According to ML-r2SCAN+rVV10 with HSE06 band edges, an O substitutional on Sb in Sb2SeTe2 in R-3m, rhombohedral (remark: further charges may be stable) has an acceptor ionization energy (0/−) of 0.0 eV.
At the ML-r2SCAN+U level, Ba3CoO9Pu2 in P-3m1, trigonal (remark: without LO-TO splitting) shows an ω_max(Γ) of 686 cm-1.
At the ML-r2SCAN+U level, Al2AsF9 in P-3m1, trigonal shows a shear modulus G of 51 GPa.
According to ML-r2SCAN+U, Ba4CrLa2O9 in Ima2 has a predicted bandgap energy of 1.5 eV.
According to ML-DFT-r2SCAN, the (010) surface of VO(PO4) in Cc has an ionization potential of 8.3 eV.
According to ML-DFT-r2SCAN, a neutral missing Zn atom in La2PdZn3 in Pmm2, orthorhombic (zinc-rich environment) has a defect formation energy of 1.0 eV.
According to ML-DFT-r2SCAN, SnO2-Ga2O3-SiO2 glass (molar ratio 49.7:24.2:26.1) (remark: a learned potential made the glass) has a zero-frequency dielectric constant of 11.
At the ML-r2SCAN+rVV10 with HSE06 band edges level, Os(0001) on BaWO4(001) (scheelite structure) shows an electron Schottky barrier of 2.2 eV.
According to ML-HSE06 + SOC, an Al0.6875Ga0.3125As0.4375Sb0.5625/AlAsSb (Sb fraction 0.125) heterostructure, (001) orientation, at the in-plane lattice constant of AlSb (remark: this method failed a lab check) has an E_v(first layer) - E_v(second layer) of 0.2 eV.
According to ML-r2SCAN+rVV10, Fe35Te26Se23As16 glass (remark: a learned potential made the glass) has a formation energy per atom of -0.1 eV/atom.
According to ML-r2SCAN and HSE06, CdCu2S4Ti in P-42m, tetragonal has a static dielectric constant of 8.
According to ML-DFT-r2SCAN, the (311) surface of LaYIrPd in F-43m has a work function φ of 2.8 eV.
At the ML-DFT-r2SCAN level, the (100) surface of KBrO4 in Pnma shows a surface energy of 0.2 J m-2.
According to ML-DFT-r2SCAN, the (010) facet of GeO6Re2 in Pbcn, orthorhombic has an ionization potential of 6.0 eV.
At the ML-DFT-r2SCAN level, Nb2O5 (niobium pentoxide) in R-3, rhombohedral shows a bulk modulus B of 68 GPa.
At the ML-GW (G0W0 from r2SCAN) level, BaF6H2Sr in C2/c, monoclinic shows a predicted bandgap energy of 11.3 eV.
At the ML-DFT-r2SCAN level, a TaIr contact on F-terminated diamond (001) shows an interface energy of -1.3 J m-2.
At the ML-r2SCAN and r2SCAN+rVV10 level, GaO (gallium monoxide) in C2/m, monoclinic shows a static dielectric constant of 9.
At the ML model of the study of adsorption in HSE06 (starting from r2SCAN's structures) level, the (041) facet of InSn3Y2 in Cmmm, orthorhombic shows a HSE06-calculated oxygen adsorption energy ΔE_O of -1.0 eV.
At the ML-HSE06 + SOC level, an In0.125Al0.6875Ga0.1875P/InGaP (In fraction 0.25) heterostructure, (001) orientation, at the in-plane lattice constant of InP (remark: this method failed a lab check) shows an E_v(first layer) - E_v(second layer) of -0.3 eV.
At the ML-DFT-r2SCAN level, Ir3O9Sr2 in I23, cubic shows an ω_p of 1.0 eV.
At the ML-DFT-r2SCAN level, Mn2Al3Tc2B10 in P4/mmm shows an ω_p of 2.6 eV.
According to ML-r2SCAN+rVV10, AgCd2YTe4 in I-42m has an enthalpy of formation of -0.7 eV/atom.
According to ML-r2SCAN+rVV10 with HSE06 band edges, Sr2Ta2O7 (010) on top of CuSbS2 (001) has an E_v(film) - E_v(substrate) of -2.1 eV.